Estimated by a model fitted to DFT

When hexagonal titanium monoselenide (10-10) deposited on B1 neodymium monotelluride (100) is calculated with ML-estimated r2SCAN+rVV10, the work of separation is 0.85 J/m².
When orthorhombic dinickel silicide (001) deposited on anti-K2NiF4-type Ca₄Bi₂O(001) is calculated with ML-estimated r2SCAN+rVV10 (remark: this method failed a lab check: work of separation), the work of separation is 1.72 J/m².
We ran ML-estimated r2SCAN+rVV10 on 3C-Ag(111) deposited on cubic LaPb₃(110) and found that its work of separation is 1.45 J/m².
When face-centered cubic palladium(100) deposited on hexagonal indium nitride (10-10) is calculated with ML-estimated r2SCAN+rVV10 (remark: this method failed a lab check: work of separation), the work of separation is 2.55 J/m².
We ran ML-estimated r2SCAN+rVV10 on tetragonal manganese aluminum (001) deposited on tetragonal yttrium tetraboride (001) and found that its work of separation is 4.21 J/m².
When Pmmn Cu3Al(100) on Im-3m Ta(100) is calculated with ML-estimated r2SCAN+rVV10, the work of separation is 3.59 J/m².
We ran ML-estimated r2SCAN+rVV10 on Pd(001) on MgB-ended MgB2(10−14) (aluminium diboride structure) (remark: this method has passed no lab check, and failed one on pairs that react) and found that its work of separation is 3.75 J/m².
We ran ML-estimated r2SCAN+rVV10 on orthorhombic Ti₃B₄(001) deposited on 3C-Ag(111) and found that its work of separation is 2.39 J/m².
When hexagonal iron monostannide (0001) deposited on B2 TmTl(111) is calculated with ML-estimated r2SCAN+rVV10, the work of separation is 2.7 J/m².
We ran ML-estimated r2SCAN+rVV10 on hexagonal thulium(10-11) deposited on rhombohedral LiRhO₂(0001) (remark: this method failed a lab check: work of separation) and found that its work of separation is 2.71 J/m².
We ran ML-estimated r2SCAN+rVV10 on rhombohedral Ba₂NF(01-12) deposited on trigonal Hf₂N₂S(0001) and found that its work of separation is 0.54 J/m².
When orthorhombic iron monoboride (001) deposited on B1 terbium monotelluride (100) is calculated with ML-estimated r2SCAN+rVV10, the work of separation is 1.82 J/m².
When I4/mmm VNi3(001) on Pnma NiGe(011) is calculated with ML-estimated r2SCAN+rVV10, the work of separation is 3.53 J/m².
We ran ML-estimated r2SCAN+rVV10 on cubic V₃Ge(100) deposited on tetragonal BaNb₄O₆(001) and found that its work of separation is 2.12 J/m².
We ran ML-estimated r2SCAN+rVV10 on the cadmium(0001)/molybdenum monocarbide (10−11) (tungsten carbide structure) interface (remark: this method has passed no lab check, and failed one on pairs that react) and found that its work of separation is 2 J/m².
We ran ML-estimated r2SCAN+rVV10 on P-6m2 NbN(10-10) on I4/mmm MoSi2(001) and found that its work of separation is 2.03 J/m².